MgO(100)/Li<sub>2</sub>CN<sub>2</sub>(101) heterojunction; ML-r2SCAN+rVV10 with HSE06 band edges; valence band offset E<sub>v</sub>(MgO) − E<sub>v</sub>(Li<sub>2</sub>CN<sub>2</sub>) -0.94 eV
trigonal SiO<sub>2</sub>(10-11)/HfS<sub>2</sub>(0001) heterojunction; ML-r2SCAN+rVV10 with HSE06 band edges; valence band offset E<sub>v</sub>(SiO<sub>2</sub>) − E<sub>v</sub>(HfS<sub>2</sub>) -3.06 eV
CdGeAs<sub>2</sub>(110)/GaBO<sub>3</sub>(10-14) heterojunction; ML-r2SCAN+rVV10 with HSE06 band edges; valence band offset E<sub>v</sub>(CdGeAs<sub>2</sub>) − E<sub>v</sub>(GaBO<sub>3</sub>) 3.99 eV
hexagonal MoTe<sub>2</sub>(0001)/InGaP<sub>2</sub>(001) [zincblende (100)] heterojunction; ML-r2SCAN+rVV10 with HSE06 band edges; valence band offset E<sub>v</sub>(MoTe<sub>2</sub>) − E<sub>v</sub>(InGaP<sub>2</sub>) -0.44 eV
tetragonal ZrO<sub>2</sub>(101)/Zn<sub>3</sub>P<sub>2</sub>(100) heterojunction, coincidence cell 3; ML-r2SCAN+rVV10 with HSE06 band edges; valence band offset E<sub>v</sub>(ZrO<sub>2</sub>) − E<sub>v</sub>(Zn<sub>3</sub>P<sub>2</sub>) -3.87 eV
tetragonal K2PtCl4(100)/SiO2(100) [P4_12_12]; ML-r2SCAN+rVV10 with HSE06 band edges; valence band offset E<sub>v</sub>(K<sub>2</sub>PtCl<sub>4</sub>) − E<sub>v</sub>(SiO<sub>2</sub>) 2.91 eV
KMgF<sub>3</sub>(100)/Ba<sub>4</sub>Ta<sub>2</sub>O<sub>9</sub>(0001) heterojunction; ML-r2SCAN+rVV10 with HSE06 band edges; valence band offset E<sub>v</sub>(KMgF<sub>3</sub>) − E<sub>v</sub>(Ba<sub>4</sub>Ta<sub>2</sub>O<sub>9</sub>) -3.56 eV
KSmS<sub>2</sub>(0001)/SrF<sub>2</sub>(111) heterojunction; ML-r2SCAN+rVV10 with HSE06 band edges (remark: 4f levels left out); valence band offset E<sub>v</sub>(KSmS<sub>2</sub>) − E<sub>v</sub>(SrF<sub>2</sub>) 6.19 eV
F-43m CdS(100) on I-42d AgGaTe2(110); ML-r2SCAN+rVV10 with HSE06 band edges; valence band offset E<sub>v</sub>(CdS) − E<sub>v</sub>(AgGaTe<sub>2</sub>) -1.36 eV
ZnGa<sub>2</sub>O<sub>4</sub>(110)/ZnSnAs<sub>2</sub>(110) heterojunction, coincidence cell 2; ML-r2SCAN+rVV10 with HSE06 band edges; valence band offset E<sub>v</sub>(ZnGa<sub>2</sub>O<sub>4</sub>) − E<sub>v</sub>(ZnSnAs<sub>2</sub>) -3.14 eV
NaBr(100)/Ca<sub>3</sub>WO<sub>6</sub>(001) heterojunction; ML-r2SCAN+rVV10 with HSE06 band edges; valence band offset E<sub>v</sub>(NaBr) − E<sub>v</sub>(Ca<sub>3</sub>WO<sub>6</sub>) 0.16 eV
Te<sub>4</sub>O<sub>9</sub>(0001)/Cu<sub>3</sub>NbS<sub>4</sub>(100) heterojunction; ML-r2SCAN+rVV10 with HSE06 band edges; valence band offset E<sub>v</sub>(Te<sub>4</sub>O<sub>9</sub>) − E<sub>v</sub>(Cu<sub>3</sub>NbS<sub>4</sub>) -2.18 eV
MgS(100)/ScAlN<sub>2</sub>(110) [wurtzite (10-10)] heterojunction; ML-r2SCAN+rVV10 with HSE06 band edges; valence band offset E<sub>v</sub>(MgS) − E<sub>v</sub>(ScAlN<sub>2</sub>) 0.01 eV
Pnma Ca3SiO(001) on Pm-3m BaSnO3(100), fit 2; ML-r2SCAN+rVV10 with HSE06 band edges; valence band offset E<sub>v</sub>(Ca<sub>3</sub>SiO) − E<sub>v</sub>(BaSnO<sub>3</sub>) 3.66 eV
TiO<sub>2</sub>(101) [I4<sub>1</sub>/amd]/CdTe(110) heterojunction; ML-r2SCAN+rVV10 with HSE06 band edges; valence band offset E<sub>v</sub>(TiO<sub>2</sub>) − E<sub>v</sub>(CdTe) -2.97 eV
Sr<sub>3</sub>GaN<sub>3</sub>(0001)/CaF<sub>2</sub>(111) heterojunction; ML-r2SCAN+rVV10 with HSE06 band edges; valence band offset E<sub>v</sub>(Sr<sub>3</sub>GaN<sub>3</sub>) − E<sub>v</sub>(CaF<sub>2</sub>) 5.39 eV
MoSe<sub>2</sub>(0001)/ScAl<sub>3</sub>N<sub>4</sub>(010) [wurtzite (11-20)] heterojunction; ML-r2SCAN+rVV10 with HSE06 band edges; valence band offset E<sub>v</sub>(MoSe<sub>2</sub>) − E<sub>v</sub>(ScAl<sub>3</sub>N<sub>4</sub>) 0.83 eV
P-4m2 AlInAs2(001) [zincblende (100)] on F-43m GaAs(110); ML-r2SCAN+rVV10 with HSE06 band edges; valence band offset E<sub>v</sub>(AlInAs<sub>2</sub>) − E<sub>v</sub>(GaAs) -0.12 eV
LaInO<sub>3</sub>(001)/Ge(110) heterojunction; ML-r2SCAN+rVV10 with HSE06 band edges; valence band offset E<sub>v</sub>(LaInO<sub>3</sub>) − E<sub>v</sub>(Ge) -3.18 eV
ScAl<sub>3</sub>N<sub>4</sub>(010) [wurtzite (11-20)]/SrCaSi(001) heterojunction; ML-r2SCAN+rVV10 with HSE06 band edges; valence band offset E<sub>v</sub>(ScAl<sub>3</sub>N<sub>4</sub>) − E<sub>v</sub>(SrCaSi) -2.94 eV
4H SiC(10-10)/SrBiO<sub>3</sub>(010) heterojunction; ML-r2SCAN+rVV10 with HSE06 band edges; valence band offset E<sub>v</sub>(SiC) − E<sub>v</sub>(SrBiO<sub>3</sub>) -0.42 eV
R-3 ZnGeO3(0001) on I4/m Ba2CaWO6(101); ML-r2SCAN+rVV10 with HSE06 band edges; valence band offset E<sub>v</sub>(ZnGeO<sub>3</sub>) − E<sub>v</sub>(Ba<sub>2</sub>CaWO<sub>6</sub>) -1.12 eV
P63/mmc BN(0001) on P63mc GaN(11-20); ML-r2SCAN+rVV10 with HSE06 band edges; valence band offset E<sub>v</sub>(BN) − E<sub>v</sub>(GaN) -0.19 eV
P4mm PbTiO3(210) on R-3m LaSb5O12(10-14); ML-r2SCAN+rVV10 with HSE06 band edges; valence band offset E<sub>v</sub>(PbTiO<sub>3</sub>) − E<sub>v</sub>(LaSb<sub>5</sub>O<sub>12</sub>) 1.56 eV
CaO(100)/KErTe<sub>2</sub>(10-14) heterojunction; ML-r2SCAN+rVV10 with HSE06 band edges (remark: 4f levels left out); valence band offset E<sub>v</sub>(CaO) − E<sub>v</sub>(KErTe<sub>2</sub>) -2.25 eV
hexagonal MoS<sub>2</sub>(0001)/InP(110) heterojunction; ML-r2SCAN+rVV10 with HSE06 band edges; valence band offset E<sub>v</sub>(MoS<sub>2</sub>) − E<sub>v</sub>(InP) -0.12 eV
Fm-3m CaF2(111) on P3121 BeF2(10-11); ML-r2SCAN+rVV10 with HSE06 band edges; valence band offset E<sub>v</sub>(CaF<sub>2</sub>) − E<sub>v</sub>(BeF<sub>2</sub>) 1.49 eV
Fm-3m CsF(110) on Fm-3m SrO(100); ML-r2SCAN+rVV10 with HSE06 band edges; valence band offset E<sub>v</sub>(CsF) − E<sub>v</sub>(SrO) -2.81 eV
AlAs(110)/HfO<sub>2</sub>(011) [Pbca] heterojunction; ML-r2SCAN+rVV10 with HSE06 band edges; valence band offset E<sub>v</sub>(AlAs) − E<sub>v</sub>(HfO<sub>2</sub>) 3.45 eV
PbS(110)/InNbO<sub>4</sub>(110) heterojunction; ML-r2SCAN+rVV10 with HSE06 band edges; valence band offset E<sub>v</sub>(PbS) − E<sub>v</sub>(InNbO<sub>4</sub>) 3.24 eV
TbN(100)/InGaP<sub>2</sub>(001) [zincblende (100)] heterojunction; ML-r2SCAN+rVV10 with HSE06 band edges (remark: 4f levels left out); valence band offset E<sub>v</sub>(TbN) − E<sub>v</sub>(InGaP<sub>2</sub>) -0.44 eV
SrZn<sub>2</sub>As<sub>2</sub>(0001)/AgYTe<sub>2</sub>(001) heterojunction; ML-r2SCAN+rVV10 with HSE06 band edges; valence band offset E<sub>v</sub>(SrZn<sub>2</sub>As<sub>2</sub>) − E<sub>v</sub>(AgYTe<sub>2</sub>) 0.50 eV